Surrogate-model predictions

theta-Al2O3, Cu-S pair (Cu(Al)–S(O)); estimated HSE; Eb (Cu(Al)′ + S(O)^{×} -> (Cu(Al)–S(O))′, positive if bound): 1.01 eV
AlN, C-Co pair (C(N)–Co(i)); estimated HSE; Eb (C(N)^{×} + Co(i)^{•} -> (C(N)–Co(i))^{•}, positive if bound): 1.87 eV
rutile O2Sn, vacancy-Cl pair (V(Sn)–Cl(i)); ML-predicted HSE; Eb (V(Sn)^{×} + Cl(i)^{••} -> (V(Sn)–Cl(i))^{••}, positive if bound): 2.51 eV
GaSb, Mg-O pair (Mg(Ga)–O(Sb)); surrogate HSE; Eb (Mg(Ga)′ + O(Sb)^{•} -> (Mg(Ga)–O(Sb))^{×}, positive if bound): 1.22 eV
alpha-quartz O2Si in P3221, Be-H pair (Be(i)–H(i)); estimated HSE; Eb (neutral defects, positive if bound): 1.63 eV
beta-Ga2O3 in C2/m, C-Cr pair (C(O)–Cr(i)); ML-estimated HSE; Eb (C(O)^{••••} + Cr(i)^{••} -> (C(O)–Cr(i))^{••••••}, positive if bound): -1.92 eV
HfO2 in Pca21, As-P pair (As(Hf)–P(Hf)); surrogate HSE; Eb (neutral defects, positive if bound): 2.24 eV
fluorite CaF2, Zr-Ni pair (Zr(Ca)–Ni(i)); ML-estimated HSE; Eb (Zr(Ca)^{•} + Ni(i)^{×} -> (Zr(Ca)–Ni(i))^{•}, positive if bound): 0.69 eV
tungstenite (S2W) in P63/mmc, P-Ni pair (P(S)–Ni(i)); estimated HSE; Eb (P(S)′ + Ni(i)^{•} -> (P(S)–Ni(i))^{×}, positive if bound): 0.74 eV
c-In2O3, Ga-Fe pair (Ga(In)–Fe(i)); ML-HSE; Eb (Ga(In)^{×} + Fe(i)^{•••} -> (Ga(In)–Fe(i))^{•••}, positive if bound): 0.51 eV
monoclinic O2Zr in P21/c, Be-Si pair (Be(Zr)–Si(Zr)); ML-estimated HSE; Eb (Be(Zr)^{•} + Si(Zr)^{×} -> (Be(Zr)–Si(Zr))^{•}, positive if bound): 1.14 eV
C in Fd-3m, Be on C's site next to Be on C's site; ML-estimated HSE; Eb (Be(C)^{×} + Be(C)^{•} -> (Be(C)–Be(C))^{•}, positive if bound): 4.34 eV